Estimated by a model fitted to DFT

| Crystal | Case | Method | Result |
|---|---|---|---|
| GaAs | +4 state of Zr(i), zinc-blende | estimated r2SCAN | migration enthalpy 2.16 eV |
| NiSi | I(Si) diffusing via V(Si), orthorhombic | surrogate r2SCAN | energy barrier for diffusion (excluding formation) 1.81 eV |